These calculated values have been blurred a little, so none is exact

alpha-quartz germania, vacancy–P defect pair (VGe–PGe) / approximate DFT-HSE06 (remark: the host may rearrange around P_Ge–v_Ge(+1); the host may rearrange around P_Ge–v_Ge(0); P_Ge–v_Ge can rearrange into a lower defect) / donor level (+/0) below Ec: 2.61 eV